Estimates, from a fitted model

# ML-estimated bandgap [eV]; ML-estimated Debye θ [K]; ML-estimated atomic volume Ω [Å³/atom]; ML-estimated optical dielectric constant
Ge1.01Se0.4S0.6 (space group R3m) 1.3 240 21.4 12
Li6S7Si2 4.1 380 18.79 4.0
MnSe4Zn3 2.8 250 23.5 5.9
CuGe0.8Ce0.2O3 2.6 430 11.84 4.1
Cd3EuP3 1.2 250 23.2 13
HgKNa3P2 (space group R-3m) 1.5 220 28.5 5.5
Bi2Ca3O9Te 2.9 370 14.15 4.5
Zn2MoSe0.5S0.5O7 4.1 320 13.80 3.3